| compound | symmetry | case | method | remark | result |
|---|---|---|---|---|---|
| Cs12 O7 Pa1 | R-3 | (10-11) slab | ML-r²SCAN+rVV10 | - | workfunction 1.92 eV |
| Nb4 O15 Sr3 V2 | P-1 | - | ML-r²SCAN+U | - | G-modulus 65 GPa |
| amorphous InGaON (38.5 at.% In, 2.9 at.% Ga, 51.6 at.% O and 7 at.% N) | - | - | ML-r2SCAN | a learned potential made the glass | static dielectric constant 16.8 |
| perovskite SmCrO3 | - | - | ML-r²SCAN+U | - | G-modulus 104 GPa |
| interface between Pd(111) and Si-terminated Ti3SiC2(0001) (312 MAX structure) | - | - | ML-r²SCAN+rVV10 | this method failed a lab check | interfacial work of separation 4.52 J m⁻² |
| rhombohedral SbI3(01-12)/hexagonal MoTe2(0001) interface | - | - | ML-r²SCAN+rVV10 with HSE06 band edges | - | band offset VBM(film) − VBM(substrate) -1.07 eV |
| Al2 La1 O6 Sc1 | P21 | - | ML-r2SCAN | - | static relative permittivity 21.4 |
| Ga1 S1 | Cmc21 | (010) slab | ML-r²SCAN+D4 | - | E_vac − E_VBM 6.26 eV |
| Sb2 Se3 | Pnma | Te atom occupying a Sb lattice site, under the most favorable growth conditions for the defect | ML-r²SCAN+rVV10 with HSE06 band edges | further charges may be stable | ΔH_f (E_F = E_VBM + E_g/2) 0.42 eV |
| amorphous HfCaAlON (31.3 at.% Hf, 4.1 at.% Ca, 2.3 at.% Al, 46.7 at.% O and 15.6 at.% N) | - | - | ML-r²SCAN+rVV10 | a learned potential made the glass | elastic modulus (E) 147 GPa |
| O18 Sr1 V13 | P1 | - | ML-r²SCAN+U and PBEsol+U | - | static relative permittivity 24.0 |
| Mn1 S1 Te1 | R3m | - | ML-r²SCAN+rVV10 | - | G-modulus 15.7 GPa |